{"compound": "YMn2Sn", "space_group": "Fm-3m", "system": "Sn and Y on each other's sites, charge: 0", "method": "ML-r²SCAN", "defect formation energy E_form of a closely spaced antisite pair [eV]": 1.4}
{"compound": "CaZn2F6", "space_group": "No. 162", "system": "(11-20) slab", "method": "ML-r²SCAN", "E_surf [J/m^2]": 0.7}
{"compound": "CsPbCl3 (100) with a BiGaO3 (001) overlayer", "method": "ML-r2SCAN+rVV10 with HSE06 band edges", "valence band discontinuity ΔE_v (positive if higher in BiGaO3) [eV]": -1.8}
{"compound": "MgGa2 on Si(111)", "method": "ML-r2SCAN with HSE06 band edges", "remark": "this method failed a lab check", "barrier height Φ_Bn [eV]": 0.5}
{"compound": "Fe8RhS8", "space_group": "No. 69", "method": "ML-r²SCAN", "ω_p [eV]": 1.1}
{"compound": "K (110)/Al2O3 (01−12) (corundum type) interface", "method": "ML-r2SCAN+rVV10", "remark": "this method failed a lab check", "work of separation [J/m^2]": 0.6}
{"compound": "YMg5Rh6", "space_group": "No. 111", "method": "ML-r²SCAN", "incompressibility [GPa]": 122}
{"compound": "Sr2SnGeO6", "space_group": "No. 87", "system": "O_i migration, ion charge: -2, path: the easiest", "method": "ML-r2SCAN on a learned potential's paths", "activation energy for migration [eV]": 0.7}